Properties predicted by machine learning for real and hypothetical materials (not simulated directly)

At the ML-DFT-r2SCAN level, tetragonal Ba₂GaGd₃In₇Ti₃ (P4̄m2) shows an estimated band gap in the presence of spin-orbit coupling of 0.00 eV. According to ML-DFT-HSE06, Ac2Ti7MnSi2O23 (Fd-3m) has an estimated band gap in the presence of spin-orbit coupling of 3.32 eV.